Task: estimate the ML-r2SCAN result for BaSrLa2Ni (space group P4/mmm, #123).
Answer: plasma frequency ω_p 2.46 eV

Q: What does ML-r2SCAN give for Y4Mg3Rh (space group P4/mmm, #123)?
A: The plasma frequency ω_p is 3.39 eV.

Q: What does ML-r2SCAN give for V2CdSb3 (space group P-4m2, #115)?
A: The plasma frequency ω_p is 2.04 eV.

Task: estimate the ML-r2SCAN result for MnFeIn (space group P-62m).
Answer: plasma frequency ω_p 3.86 eV

Task: estimate the ML-r2SCAN result for LiCeB12 (space group P-1, #2).
Answer: plasma frequency ω_p 1.50 eV

Q: What does ML-r2SCAN give for InCuSn2 (space group P4/nmm, #129)?
A: The plasma frequency ω_p is 7.67 eV.

Q: What does ML-r2SCAN give for Ti15Zn3Fe2O20 (space group P3m1)?
A: The plasma frequency ω_p is 1.44 eV.

Q: What does ML-r2SCAN give for KY2C7 (space group I-43d, #220)?
A: The plasma frequency ω_p is 3.13 eV.

Q: What does ML-r2SCAN+rVV10 give for La2GaTe (space group C2/m, #12)?
A: The plasma frequency ω_p is 2.11 eV.

Task: estimate the ML-r2SCAN result for ScCu6Ga6 (space group Immm, #71).
Answer: plasma frequency ω_p 5.31 eV

Q: What does ML-r2SCAN give for Ir4GaB3 (space group R-3m, #166)?
A: The plasma frequency ω_p is 4.13 eV.

Task: estimate the ML-r2SCAN result for nickel bismuthide (NiBi) (space group Cmcm, #63).
Answer: plasma frequency ω_p 5.67 eV

Q: What does ML-r2SCAN give for YbNb(PSe4)2 (space group C2/m, #12)?
A: The plasma frequency ω_p is 1.02 eV.

Task: estimate the ML-r2SCAN result for YPd2GeSi (space group P4/nmm).
Answer: plasma frequency ω_p 5.22 eV

Q: What does ML-r2SCAN give for HfV3Sb2As2 (space group P3m1, #156)?
A: The plasma frequency ω_p is 1.68 eV.

Q: What does ML-r2SCAN give for BaIrSi2 (space group C2221, #20)?
A: The plasma frequency ω_p is 2.50 eV.